At the ML-r2SCAN+U and HSE06 level, Pb2AgPO6 (P21/c) shows a static dielectric constant of 24.2.

At the ML-r2SCAN+rVV10 level, ML HfSe2 contacted by Cd (0001) shows a unrelaxed work of separation of 0.52 J/m².

According to ML-r2SCAN with HSE06's shift, silicon boron aluminum oxide glass (Si0.56B0.23Al0.21O1.78) (remark: a learned potential made the glass; this method failed a lab check) has an estimated Tauc gap of 7.21 eV.

According to ML-r2SCAN, the (001) surface plane of Cu2MnSnTe2S2 (C2) has a surface energy of 0.39 J/m2.

According to ML-r2SCAN with HSE06 band edges, VNi2/AlN (0001) (remark: this method failed a lab check) has an electron barrier of 2.93 eV.

According to ML-r2SCAN+rVV10 with HSE06 band edges, a Zn (0001)/La-terminated La2SiO5 (010) stack has an electron barrier of 2.29 eV.

At the ML-r2SCAN level, TiTa3 (P-6m2) shows a bulk modulus of 175 GPa.

At the ML-RPBE level, the (01-11) surface plane of TiInN (P3m1) shows an adsorption energy of CO by RPBE of -0.70 eV.

At the ML-r2SCAN+rVV10 level, the (10-11) surface plane of AlZr4N3 (P63/mmc) shows a work function of 3.35 eV.

According to ML-r2SCAN+rVV10, the (100) surface plane of ordered Mg0.25Zn0.75Se (P-43m) has a surface energy of 0.67 J/m2.

At the ML-r2SCAN+D4 level, Ge6N4 (P21/c) shows a shear modulus of 51 GPa.

According to ML-r2SCAN+rVV10, Hf31.9Al6.1O40.3N21.7 glass (remark: a learned potential made the glass) has a density of 9.16 g/cm³.